{"formula": "ZrBi contact on CdS (0001)", "xc": "ML-r2SCAN", "interfacial energy γ [J m⁻²]": -0.61}
{"formula": "ScGa₂ contact on β-Ga₂O₃ (100)", "xc": "ML-r2SCAN", "interfacial energy γ [J m⁻²]": -1.46}
{"formula": "Pd₂Ga contact on diamond (100)", "xc": "ML-r2SCAN", "interfacial energy γ [J m⁻²]": 4.70}
{"formula": "ErSb contact on 6H-SiC (0001)", "xc": "ML-r2SCAN", "interfacial energy γ [J m⁻²]": 1.76}
{"formula": "Ni₂Ge contact on 4H-SiC (000-1)", "xc": "ML-r2SCAN", "interfacial energy γ [J m⁻²]": 1.42}
{"formula": "ZrOs contact on Si (100), with C segregated at the interface", "xc": "ML-r2SCAN", "interfacial energy γ [J m⁻²]": 0.76}
{"formula": "ZrW₂ contact on ZnS (110)", "xc": "ML-r2SCAN", "interfacial energy γ [J m⁻²]": 0.28}
{"formula": "VB contact on β-Ga₂O₃ (100)", "xc": "ML-r2SCAN", "interfacial energy γ [J m⁻²]": 1.19}